# Predictions of a model fitted to DFT

TbK$_{2}$SeO$_{6}$ (551) surface in Fm-3m | ML-DFT (r2SCAN) | work function: 5.27 eV
HfAu2Zn8 in Immm, (010) surface | ML-DFT (r2SCAN) | work function: 4.42 eV